Machine-learning estimates for real and hypothetical materials

compound & symmetry & system & theory & adsorption energy of CO calculated with the RPBE functional [eV] \\
\hline
HfSc3 (0001) surface & P6_3/mmc & - & ML-RPBE & -2.9 \\
Y2CoSi6 & Fm-3m & (111) surface & ML-RPBE & -0.7 \\